# Output of a DFT surrogate for materials that may not exist (not calculations)

Task: estimate the ML-r2SCAN+rVV10 result for 35SiO2·34WO3·31ZnO glass (remark: a learned potential made the glass).
Answer: Young's modulus 47 GPa

Q: What does ML-DFT-r2SCAN give for the (102) facet of tetragonal AlBe2PN4 [I-42m, #121]?
A: The ionization energy is 5.7 eV.